An aluminum dopant on a zinc site in Sr$_{3}$MgZnCd$_{3}$Se$_{8}$ (Cmme) was studied in ML-r2SCAN+rVV10 with HSE06 band edges (remark: further charges may be stable), where its (+/0) donor level above the valence band equals 2.2 eV. an Y (0001) contact to 1L-Sb$_{2}$Te$_{3}$ was studied in ML-r2SCAN+rVV10 with HSE06 band edges (remark: this method failed a lab check), where its Schottky barrier Φ$_{n}$ equals -0.1 eV. Within ML-r2SCAN+U+rVV10, Cs$_{2}$TlGdI$_{6}$ (Fm$\bar{3}$m) is found to have a conduction-band effective mass of 7 mₑ. Within ML-r2SCAN+rVV10 with HSE06 band edges, I41md NbAs(001) on P-3m1 SnSe2(0001) (remark: this method failed a lab check) is found to have a Schottky barrier Φ$_{n}$ of 0.2 eV. Within ML-r2SCAN with HSE06 band edges, the 6H-SiC (000$\bar{1}$)–Sc$_{2}$Sb interface (remark: this method failed a lab check) is found to have a Schottky barrier Φ$_{n}$ of 0.9 eV. Within ML-PBE0, MgGe$_{2}$O$_{5}$ (Pbam) (remark: without LO-TO splitting) is found to have a highest-frequency Γ mode without LO–TO splitting of 865 1/cm. a Li$_{4}$MnAlO$_{6}$(30$\bar{1}$) slab (C2) was studied in an ML model of the study of adsorption in HSE06 (starting from r2SCAN+rVV10's structures), where its S adsorption energy (HSE06) equals -0.1 eV. a CaMn(BO$_{3}$)$_{2}$(10$\bar{1}$4) slab (R$\bar{3}$) was studied in an ML model of the study of adsorption in HSE06+D4 (starting from r2SCAN+rVV10's structures), where its H* adsorption energy ΔE$_{ads}$ (hybrid DFT, HSE06+D4) equals -2.0 eV. SrGe2O5 (Pbam) was studied in ML-r²SCAN, where its α$_{V}$/3 at 300 K equals 7 ×10⁻⁶ K⁻¹. Within ML-r²SCAN, a Ni$_{2}$Mo$_{4}$NbAl(10$\bar{1}$1) slab (R$\bar{3}$m) is found to have a work function Φ of 4.2 eV. Within ML-r2SCAN+rVV10 with HSE06 band edges, a NiSi$_{2}$ (111) contact to 1L-SnO (remark: this method failed a lab check) is found to have a Schottky barrier Φ$_{n}$ of 1.7 eV. Within ML-r2SCAN+D3, amorphous Si17Ge22As7Te54 (remark: a learned potential made the glass) is found to have a formation energy of 0.1 eV per atom. Within ML-r²SCAN, Hf9ScZn3W3C9 (P63/mmc) is found to have a compression modulus of 198 GPa. Within ML-r²SCAN, amorphous Zr$_{48}$Al$_{28}$Cu$_{13}$Ni$_{11}$ (remark: a learned potential made the glass) is found to have a formation energy of -0.3 eV per atom. Within ML-r2SCAN+rVV10, amorphous Ni69B25Al6 oxynitride with 49% N (remark: a learned potential made the glass) is found to have a mass density (ρ) of 4.5 g/cm³. the Al$_{2}$O$_{3}$–largely disordered BaRu interface, with 7 interfacial O atoms per nm² was studied in ML-r²SCAN (remark: a learned potential made the glass), where its unrelaxed work of adhesion equals 2.3 J/m2. Within ML-r2SCAN+rVV10, amorphous P$_{45}$Se$_{55}$ (remark: a learned potential made the glass) is found to have a formation energy of 0.0 eV per atom. strontium cyanamide (SrCN$_{2}$) (Immm) was studied in ML-r²SCAN, where its effective hole mass equals 1.4 mₑ. ScInS$_{2}$ (P6$_{3}$/mmc) was studied in ML-r2SCANh, where its estimated bandgap equals 1.1 eV. Within ML-r²SCAN, InTiNbO$_{6}$ (P4$_{2}$nm) is found to have a static dielectric constant ε$_{0}$ of 64. CaCBi (Pnma) was studied in ML-r2SCAN, quasi-harmonic to first order, where its average linear CTE at 300 K (r2SCAN) equals 17 ×10⁻⁶ K⁻¹. Within ML-HSE, the (11-23) surface of InAsO3 (R3m) (from the bulk band edges) is found to have an ionization energy of 7.6 eV. An aluminum dopant on a silicon site in strontium orthosilicate (Sr$_{2}$SiO$_{4}$) (P2$_{1}$/c) was studied in ML-r2SCAN with HSE06 band edges (remark: further charges may be stable), where its (0/-) acceptor level above the valence band equals 1.4 eV. P-3m1 MgBr2(0001) on I4/mcm RbN3(112), fit 4 was studied in ML-r2SCAN+rVV10 with HSE06 band edges, where its hole barrier from MgBr$_{2}$ into RbN$_{3}$ equals -2.4 eV. Zn0.1875Mg0.8125Se/Hg0.5Zn0.1875Mg0.3125S0.1875Se0.8125 on GaAs0.8125P0.1875(001) was studied in ML-HSE06 + SOC (remark: this method failed a lab check), where its hole barrier from Zn$_{0.1875}$Mg$_{0.8125}$Se into Hg$_{0.5}$Zn$_{0.1875}$Mg$_{0.3125}$S$_{0.1875}$Se$_{0.8125}$ equals -0.7 eV. Nb$_{3}$Al$_{7}$Zn$_{17}$N$_{8}$ (P2$_{1}$/m) was studied in ML-r²SCAN, where its ΔH$_{f}$ equals -0.5 eV per atom. the In$_{0.75}$Al$_{0.25}$As/In$_{0.375}$Al$_{0.625}$Sb interface, coherently strained to (001)-oriented InP was studied in ML-HSE06 + SOC (remark: this method failed a lab check), where its electron barrier from In$_{0.75}$Al$_{0.25}$As into In$_{0.375}$Al$_{0.625}$Sb equals 0.7 eV. Fm$\bar{3}$m TmN (100) deposited on Fm$\bar{3}$m SrF$_{2}$ (111) was studied in ML-r2SCAN+rVV10 with HSE06 band edges (remark: 4f levels left out), where its hole barrier from TmN into SrF$_{2}$ equals 6.1 eV. Within ML-r²SCAN, Ga6SbIO14F2 (P1) (at 300 K) is found to have an isotopically pure lattice thermal conductivity of 6 W/mK. amorphous 26.3La$_{2}$O$_{3}$·24.1Al$_{2}$O$_{3}$·34.6SiO$_{2}$·15MgO was studied in ML-r²SCAN (remark: a learned potential made the glass), where its formation energy equals -3.3 eV per atom. Within ML-r2SCAN+rVV10 with HSE06 band edges, a Ta$_{2}$Se contact to 1L-MoSSe (Se side down) (remark: this method failed a lab check) is found to have a Schottky barrier Φ$_{n}$ of 0.4 eV. Within ML-r2SCAN+rVV10 with HSE06 band edges, F$\bar{4}$3m BAs (111)B deposited on P$\bar{4}$m2 AlInP$_{2}$ (001) [zincblende (100)] is found to have a hole barrier from BAs into AlInP$_{2}$ of 1.2 eV.